Estimates, from a fitted model

Columns: ML-estimated room-temperature resistivity [microhm-centimetres]; ML-estimated T_m [K]; ML-estimated Debye temperature Θ_D [K]
Hf2GeC, 35 2600 376
Pd3AgCe, 34 1400 236
NiCeIr2, 66 1700 189
Ho3B7Mo, 75 2500 621
Nb3Fe2C, 100 1900 432
Yb2GePt2, 45 1700 202
CrMnHfC (space group P6_3/mmc, hexagonal), 130 2100 441
ZrAuB, 53 2000 378
AlTi2Si, 37 1900 558
Li0.3Ta0.9V0.1S2, 330 1600 273
PdAl2, 8 1500 356
CeSn3Pt, 65 1400 202
LaCuPO (space group P4/nmm), 260 1800 347